# Neural-network predictions for known or invented materials (not first-principles results)

We ran ML-r2SCAN on orthorhombic Pd3Cu3Ga2(112) (space group Pmmm) and found that its surface energy is 1.40 J m⁻². We ran ML-r²SCAN+rVV10 on orthorhombic TiSn2Se4(110) (space group Pbam) and found that its IP is 4.84 eV. We ran ML-r2SCAN on a PdBe/a-Al2O3 stack (remark: a learned potential made the glass) and found that its unrelaxed W_sep is 1.87 J m⁻². When tetragonal Sr6Zr2Fe6BO6 (space group I-4m2) is calculated with ML-HSE06, the estimated energy band gap is 0.00 eV.